Machine-learning estimates, not calculations

ML-HSE06 predicts that the S_N substitutional defect paired with the Y_Si substitutional defect at nearest-neighbour distance in Si2N2O (space group Cmc21) has a binding energy at E_F = mid-gap of 1.28 eV.
surrogate HSE06 gives In on Ga's site next to Re on Ga's site in β-Ga2O3 a fixed-charge binding energy for In_Ga(0) + Re_Ga(+3) → In_Ga–Re_Ga(+3) of -0.1 eV.
estimated HSE06 gives the Li_Al-Ni_i complex in sapphire (Al2O3) a fixed-charge binding energy (q = 0) of 2.67 eV.
ML-estimated HSE06 predicts that the nearest-neighbour configuration of Ba on the Ga sublattice and the Be_Ga substitutional defect in zinc-blende GaAs (space group F-43m) has a binding energy (positive if they attract) (Ba_Ga(+1) + Be_Ga(-1) → Ba_Ga–Be_Ga(0)) of 0.7 eV.